Estimated by a model fitted to DFT

With surrogate HSE06, we obtain for the nearest-neighbour pair of Ba substituting for Zn and a single La atom replacing Zn in crystalline InGaZnO4, with Ga and Zn ordered in rows (remark: shallow levels aren't counted) a (+2/+1) level measured from the valence band maximum of 0.23 eV.

With ML-HSE06, we obtain for N(Si) diffusing via V(Si) carrying total charge +2 in silicon a hopping barrier for long-range diffusion of 3.02 eV.

With surrogate HSE06, we obtain for Sc on In's site next to interstitial O in bixbyite In2O3 (Ia-3) a binding energy at E_F = the conduction band's bottom of 0.32 eV.

Calculations on Li substituting for Al and the As_N substitutional defect on neighbouring sites in wurtzite AlN with surrogate HSE06 (remark: shallow levels aren't counted) yield a E(0/-1) − E_VBM of 2.23 eV.

Calculations on the Cu_C-N_i pair in 4H-SiC with ML-HSE06 (remark: shallow levels aren't counted) yield a transition level above valence band (-1/-2) of 2.36 eV.

With ML-estimated HSE06, we obtain for Sc in place of one Al atom next to the O vacancy in α-Al2O3 a binding energy associated with Sc_Al(0) + v_O(0) → Sc_Al–v_O(0) of 0.56 eV.

With estimated HSE06, we obtain for interstitial W [+4] in SnO2 (rutile) an energy barrier for diffusion (excluding formation) of 1.62 eV.

With ML-HSE06, we obtain for a complex of Be at a Sc site and F replacing an O atom in cubic Sc2O3 (Ia-3) an energy lowering upon pairing, Be_Sc(+1) + F_O(+1) → Be_Sc–F_O(+2) of 0.36 eV.

Calculations on Si atom at an interstitial site with charge 0 in Ga2O3 (β-phase) with ML-estimated r2SCAN yield a diffusion barrier of 0.63 eV.

Calculations on the Ga_Mo-Na_i complex in 2H-MoS2 with ML-HSE06 yield a binding energy when E_F lies at the valence band's top of 0.46 eV.

Calculations on interstitial nitrogen beside magnesium in place of one indium atom in zinc-blende InP (F-43m) with ML-HSE06 (remark: shallow levels aren't counted) yield a ε(0/-1) above the valence band maximum of 1.01 eV.

Calculations on the B_Si-I_N pair in β-Si3N4 with estimated HSE06 yield a binding energy (Fermi level at the conduction band's bottom) of 0.49 eV.